Calculated results with some random noise added

diamond cubic silicon [Fd-3m], Fe_i-Ga_Si
functional: approximate HSE06
remark: at or just beyond a band edge in HSE06
acceptor ionization energy (-1/0): 1.28 eV

ferroelectric orthorhombic hafnium oxide, Y_Hf-Sr_Hf
functional: approximate HSE06
trap level E_t − E_v (-3/-1): 1.17 eV

α-quartz silica [P3_221], C_O-B_Si
functional: approximate HSE06
acceptor ionization energy (-1/0): 5.66 eV

HfZrO4 [Pc], Ta on Hf's site next to Y on Hf's site, an ordered alloy
functional: approximate HSE06
remark: some electrons of Ta_Hf–Y_Hf(-4) may be the host's own; some electrons of Ta_Hf–Y_Hf(-5) may be the host's own; Ta_Hf–Y_Hf(-5) may not be converged
trap level E_t − E_v (-5/-4): 5.49 eV

β-silicon nitride, Ti_Si-Al_Si
functional: approximate HSE06
acceptor ionization energy (-1/0): 0.8 eV

β-Ga2O3 [C2/m], C on O's site next to Hf on Ga's site
functional: approximate HSE06
remark: the host may rearrange around C_O–Hf_Ga(+3); the host may rearrange around C_O–Hf_Ga(+2)
trap level E_t − E_v (+2/+3): 1.95 eV

cubic scandium oxide [Ia-3], Vac_O-Al_Sc
functional: approximate HSE06
remark: at or just beyond a band edge in HSE06
trap level E_t − E_v (-2/-1): 5.74 eV

4H-SiC [P63mc], B on Si's site next to a vacancy of C
functional: approximate HSE06
acceptor ionization energy (-1/0): 2.33 eV